Estimated by a model fitted to DFT

Q: What does ML-estimated r2SCAN+rVV10 give for TiIr₃ (100) [Pm3̄m] on a DyH₂ (111) [Fm3̄m] substrate?
A: The work of separation is 3.42 J/m².

Q: What does ML-estimated r2SCAN+rVV10 give for RbIO₃ (112̄0) [R3m] on a ZrO₂ (110) [Fm3̄m] substrate?
A: The work of separation is 1.2 J/m².